Surrogate-model predictions

When the CsCl-type YbIn (111)/rhombohedral Cs₂O (0001) interface is calculated with estimated r2SCAN+rVV10 (remark: this method failed a lab check: work of separation), the work of separation per unit area is 0.5 J/m2.

When the tetragonal BaMoO₄ (001)/monoclinic HfSe₃ (001) interface is calculated with estimated r2SCAN+rVV10, the work of separation per unit area is 0.3 J/m2.

When the hexagonal SrCuAs (101̄2)/cubic NaBr (110) interface is calculated with estimated r2SCAN+rVV10, the work of separation per unit area is 0.8 J/m2.

We ran estimated r2SCAN+rVV10 on I4/mcm CoSn2(100) on P63/mmc CrSb(10-10) and found that its work of separation per unit area is 1.2 J/m2.

We ran estimated r2SCAN+rVV10 on the rhombohedral RbTmS₂ (0001)/orthorhombic Cs₂Se₃ (110) interface and found that its work of separation per unit area is 0.4 J/m2.

We ran estimated r2SCAN+rVV10 on the cubic Bi₄Si₃O₁₂ (110)/tetragonal ZrO₂ (100) interface and found that its work of separation per unit area is 1.4 J/m2.

We ran estimated r2SCAN+rVV10 on the anti-ThCr2Si2-type Gd₂BiO₂ (103)/tetragonal ScPO₄ (110) interface (remark: this method failed a lab check: work of separation) and found that its work of separation per unit area is 0.9 J/m2.

When the C15 ZrW₂ (111)/CsCl-type TlCl (110) interface is calculated with estimated r2SCAN+rVV10 (remark: this method failed a lab check: work of separation), the work of separation per unit area is 1.6 J/m2.

We ran estimated r2SCAN+rVV10 on the orthorhombic YGe₃ (010)/rhombohedral BaTiO₃ (112̄0) interface (remark: this method failed a lab check: work of separation) and found that its work of separation per unit area is 1.6 J/m2.

We ran estimated r2SCAN+rVV10 on the hexagonal NbN (101̄0)/orthorhombic HfSi₂ (010) interface and found that its work of separation per unit area is 3.1 J/m2.

When the cubic TiRu (100)/tetragonal Ni₃P (110) interface is calculated with estimated r2SCAN+rVV10, the work of separation per unit area is 4.5 J/m2.

We ran estimated r2SCAN+rVV10 on P63/mmc Lu(0001) on Fm-3m Li3Sb(111) (remark: this method failed a lab check: work of separation) and found that its work of separation per unit area is 1.2 J/m2.

We ran estimated r2SCAN+rVV10 on the C49 ZrSi₂ (021)/tetragonal TaO₂ (100) interface and found that its work of separation per unit area is 1.4 J/m2.

When the C15 ScNi₂ (100)/orthorhombic TiSi (110) interface is calculated with estimated r2SCAN+rVV10, the work of separation per unit area is 3.4 J/m2.

When the interface between CuZn (110) and B-terminated MoB₂ (0001) (rhombohedral MoB₂ structure) is calculated with estimated r2SCAN+rVV10 (remark: this method has passed no lab check, and failed one on pairs that react), the interface separation energy is 2.9 J/m2.

We ran estimated r2SCAN+rVV10 on the tetragonal Ta₅Si₃ (101)/tetragonal Ta₅Ge₃ (101) interface and found that its work of separation per unit area is 5.1 J/m2.